Machine-learning estimates for possibly hypothetical materials.

We ran ML-r2SCAN meta-GGA on a BeHf electrode on a-SiO2 (remark: a learned potential made the glass; this method failed a lab check) and found that its effective work function is 3.7 eV.
When Cs6K10P4H15Au5 in P-1 is calculated with ML-HSE06 hybrid DFT, the electronic permittivity is 4.0.
We ran ML-r²SCAN+rVV10 on amorphous Ti47La31Lu14Sc8 oxide (remark: a learned potential made the glass) and found that its formation energy is -3.6 eV/atom.
We ran ML-r²SCAN+U on the tetragonal F6MgNi2 (110) surface in P42/mnm, #136 and found that its ionization potential is 8.0 eV.
We ran ML-r²SCAN with hybrid band edges on amorphous B0.5Si0.5O0.7N0.7 on GaN (remark: a learned potential made the glass; this method failed a lab check) and found that its electron barrier is 3.6 eV.
When monoclinic Pa2S6Sn in C2/c, #15 is calculated with ML-r²SCAN+rVV10 (remark: without LO-TO splitting), the highest zone-center phonon frequency is 357 cm⁻¹.
We ran ML-r²SCAN, quasi-harmonic to first order on tetragonal CeN8Re7 in P-4, #81 and found that its mean linear thermal expansion at 300 K by r2SCAN is 4 10⁻⁶/K.
When a Pb(001)/rutile-structured TiO2(101) stack is calculated with ML-r²SCAN+rVV10 (remark: this method failed a lab check), the work of separation is 0.5 J/m².
When the huntite-type lanthanum ferroborate (01-12) surface is calculated with an ML model of the study of adsorption in HSE06 (starting from r²SCAN's structures), the adsorption energy of OH by HSE06 is 1.7 eV.
When a neutral O vacancy in Nd2B8O15 in P2/c (O-rich) is calculated with ML-HSE06 hybrid DFT, the formation energy is 6.1 eV.
We ran ML-r²SCAN and r²SCAN+rVV10 on tetragonal In6Na2S3Se7 in I41md, #109 and found that its static dielectric constant is 8.
When a crystalline W3TaC4 electrode on a-ZrO2 is calculated with ML-r2SCAN meta-GGA (remark: a learned potential made the glass), the unrelaxed work of separation is 1.9 J/m².
When Os on an AlN(000-1) substrate is calculated with ML-r²SCAN with HSE06 band edges (remark: this method failed a lab check), the electron barrier is 3.0 eV.
When amorphous As33Si27Se23Sb17 is calculated with ML-r²SCAN with HSE06's shift (remark: a learned potential made the glass; this method failed a lab check), the estimated Tauc gap is 0.9 eV.
When orthorhombic In2Na2SSe3 in Pbca, #61 is calculated with ML-r²SCAN+rVV10, the formation energy is -1.0 eV per atom.
When AuSc7B24O48 in C2 is calculated with ML-PBE0, the formation energy is -2.7 eV per atom.
We ran ML-r²SCAN+rVV10 on trigonal Na2O8Sr7 in P-3m1, #164 and found that its formation energy is -2.7 eV per atom.
When rhombohedral P3Te2 in R-3m, #166 is calculated with ML-r²SCAN+rVV10, the formation energy is 0.1 eV per atom.
When the TaSe2/1L-GaS junction is calculated with ML-r²SCAN+rVV10 with HSE06 band edges (remark: this method failed a lab check), the electron barrier is 1.9 eV.
We ran ML-GW (G0W0@r²SCAN) on monoclinic Ge2S6Te in C2/c, #15 and found that its estimated band gap is 2.5 eV.
When SrZnAl3 in Cmcm is calculated with ML-r2SCAN meta-GGA, the formation energy is -0.3 eV per atom.
We ran ML-r²SCAN+rVV10 with HSE06 band edges on cubic KZnF3(100) covered by hexagonal CdSe(10-10) and found that its valence offset (film less substrate) is 2.7 eV.
We ran ML-GW (G0W0@HSE06) on triclinic As5Ga9LaSb3Te9 in P-1, #2 and found that its estimated band gap is 1.4 eV.
When amorphous As53Se37Te10 is calculated with ML-r²SCAN with HSE06's shift (remark: a learned potential made the glass; this method failed a lab check), the estimated Tauc gap is 1.2 eV.
We ran ML-r²SCAN+rVV10 on orthorhombic AuRu3Sb18Y9 in Pmmn, #59 and found that its shear modulus is 40 GPa.
We ran ML-r2SCAN meta-GGA on monoclinic Cu6Nd2O21Ti4V in C2, #5 (remark: without LO-TO splitting) and found that its highest zone-center phonon frequency is 795 cm⁻¹.
When Fm-3m NbN(100) on Pnnm FeAs2(101) is calculated with ML-r²SCAN+rVV10 (remark: this method failed a lab check), the work of separation is 2.1 J/m².
We ran ML-r2SCAN meta-GGA on tetragonal BaGe2Pd4RaSi2 in P4/mmm, #123 and found that its estimated band gap is 0.0 eV.
When a β-Ga2O3/β-Al0.25In0.5Ga1.25O3 heterostructure, strained to β-Ga2O3 (001) is calculated with an ML model of a dielectric-dependent hybrid + spin-orbit coupling (remark: this method failed a lab check), the electron barrier from the first layer into the second is -0.2 eV.
When a Ta(110)/LaAlO3(10−10) stack is calculated with ML-r²SCAN+rVV10 (remark: this method failed a lab check), the work of separation is 1.8 J/m².
We ran ML-HSE06 hybrid DFT on monoclinic CdLa4O4·2H2O in P21/c, #14 and found that its estimated band gap is 3.6 eV.
When tetragonal Zr2Si(001)/calcium ferrite-type SrIn2O4(100) is calculated with ML-r²SCAN+rVV10 (remark: this method failed a lab check), the work of separation is 3.7 J/m².